Estimated by a model fitted to DFT

Task: estimate the surrogate r2SCAN+rVV10 result for the cubic RbF (100)/B1 MgO (100) interface.
Answer: work of separation 0.35 J/m²

Task: estimate the surrogate r2SCAN+rVV10 result for the hexagonal Tm (0001)/cubic BaZrO3 (100) interface (remark: this method failed a lab check: work of separation).
Answer: work of separation 2.05 J/m²

Task: estimate the surrogate r2SCAN+rVV10 result for the cubic CdF2 (110)/cubic BP (110) interface.
Answer: work of separation 1.36 J/m²

Q: What does surrogate r2SCAN+rVV10 give for P63/mmc Tc(0001) on Pm-3m SrMnO3(111) (remark: this method failed a lab check: work of separation)?
A: The work of separation is 2.99 J/m².